# Predictions of a model fitted to DFT for materials that may not exist

Formula	Functional	Valence offset (film less substrate) [eV]
SrTe(100) on FeP2(010)	ML-r2SCAN+rVV10 with HSE06 band edges	0.27
BaS(100) on CdTe(110)	ML-r2SCAN+rVV10 with HSE06 band edges	-0.91
Ca4P2O(001) on cubic La2O3(110)	ML-r2SCAN+rVV10 with HSE06 band edges	2.96
MgPdF6(0001) on Na2Te(110)	ML-r2SCAN+rVV10 with HSE06 band edges	-3.37
Fm-3m Cs2SnCl6(110) on P-4m2 AlInP2(100) [zincblende (110)]	ML-r2SCAN+rVV10 with HSE06 band edges	-2.94
I-42d CuGaS2(110) on Immm CsO(011), fit 2	ML-r2SCAN+rVV10 with HSE06 band edges	-1.13
hexagonal BN(0001) on rhombohedral Al2O3(0001)	ML-r2SCAN+rVV10 with HSE06 band edges	0.16
InGaN2(100) [wurtzite (11-20)] on CuScO2(10-10)	ML-r2SCAN+rVV10 with HSE06 band edges	-0.10
Sr3Sn2O7(100) on Sb2TeSe2(0001)	ML-r2SCAN+rVV10 with HSE06 band edges	-0.83
TiNiSn(110) on Sn3MnO7(001) (Cmcm)	ML-r2SCAN+rVV10 with HSE06 band edges	1.37
Pnnm InS(100) on R3m Sb2TeSe2(0001)	ML-r2SCAN+rVV10 with HSE06 band edges	-1.88
La2O2S(01-11) on BaSnO3(100)	ML-r2SCAN+rVV10 with HSE06 band edges	1.09
KF(100) on ScN(100)	ML-r2SCAN+rVV10 with HSE06 band edges	-5.86
I-42m Cu2ZnGeS4(001) on Ia-3 In2O3(100)	ML-r2SCAN+rVV10 with HSE06 band edges	1.93
SiO2(101) (I-42d) on Ba2SnO4(001)	ML-r2SCAN+rVV10 with HSE06 band edges	-3.10
cubic CuI(110) on AlP(110)	ML-r2SCAN+rVV10 with HSE06 band edges	0.56